{"compound": "Pna21 MgGeN2(010)/Fm-3m PbTe(100) heterojunction", "method": "ML-r²SCAN+rVV10 with HSE06 band edges", "electron barrier from PbTe into MgGeN2 [eV]": 1.9}
{"compound": "P-6m2 InSe(0001)/Pnma Ca3SiO(110) heterojunction", "method": "ML-r²SCAN+rVV10 with HSE06 band edges", "electron barrier from Ca3SiO into InSe [eV]": -0.6}
{"compound": "Immm CsS(011)/P42/nmc ZrO2(001) heterojunction", "method": "ML-r²SCAN+rVV10 with HSE06 band edges", "electron barrier from ZrO2 into CsS [eV]": 1.1}
{"compound": "Pnma SrGd2O4(001)/Pa-3 SrN2O6(110) heterojunction", "method": "ML-r²SCAN+rVV10 with HSE06 band edges", "remark": "4f levels left out", "electron barrier from SrN2O6 into SrGd2O4 [eV]": 1.8}
{"compound": "F-43m GaSb(110)/Fd-3m Ge(110) heterojunction, lattice match 2", "method": "ML-r²SCAN+rVV10 with HSE06 band edges", "electron barrier from Ge into GaSb [eV]": -0.2}
{"compound": "Fm-3m NdN(100)/Cm InGa3N4(010) [wurtzite (11-20)] heterojunction", "method": "ML-r²SCAN+rVV10 with HSE06 band edges", "remark": "4f levels left out", "electron barrier from InGa3N4 into NdN [eV]": -0.9}
{"compound": "Pm-3m KMgF3(100)/P-3m1 Tm2O2S(0001) heterojunction", "method": "ML-r²SCAN+rVV10 with HSE06 band edges", "remark": "4f levels left out", "electron barrier from Tm2O2S into KMgF3 [eV]": 1.6}
{"compound": "Pnma Ca2Sn(100) on I4/mmm Bi2O2Se(103)", "method": "ML-r²SCAN+rVV10 with HSE06 band edges", "electron barrier from Bi2O2Se into Ca2Sn [eV]": 1.1}
{"compound": "F-43m BP(110) on P42/mnm SnO2(100)", "method": "ML-r²SCAN+rVV10 with HSE06 band edges", "electron barrier from SnO2 into BP [eV]": 1.8}
{"compound": "I4/mmm OsAl2(001) on Pnma CaSnO3(100)", "method": "ML-r²SCAN+rVV10 with HSE06 band edges", "electron barrier from CaSnO3 into OsAl2 [eV]": 0.4}
{"compound": "Pbcn MgTe2O5(010)/R3m InGaZnO4(11-20) heterojunction", "method": "ML-r²SCAN+rVV10 with HSE06 band edges", "electron barrier from InGaZnO4 into MgTe2O5 [eV]": 1.4}
{"compound": "R-3 Ba2BiSbO6(01-12)/I41/a BaMoO4(001) heterojunction", "method": "ML-r²SCAN+rVV10 with HSE06 band edges", "electron barrier from BaMoO4 into Ba2BiSbO6 [eV]": 0.3}
{"compound": "Pnma BeAl2O4(100)/Fd-3m Si(111) heterojunction", "method": "ML-r²SCAN+rVV10 with HSE06 band edges", "electron barrier from Si into BeAl2O4 [eV]": 3.9}
{"compound": "R3m MoS2(0001) on Pnma LaGaO3(100)", "method": "ML-r²SCAN+rVV10 with HSE06 band edges", "electron barrier from LaGaO3 into MoS2 [eV]": -2.2}
{"compound": "P-3m1 AgScSe2(0001)/P31c Si3N4(10-10) heterojunction", "method": "ML-r²SCAN+rVV10 with HSE06 band edges", "electron barrier from Si3N4 into AgScSe2 [eV]": -3.6}
{"compound": "P-4m2 AlInP2(001) [zincblende (100)]/P63mc MgTe(11-20) heterojunction, lattice match 3", "method": "ML-r²SCAN+rVV10 with HSE06 band edges", "electron barrier from MgTe into AlInP2 [eV]": -0.6}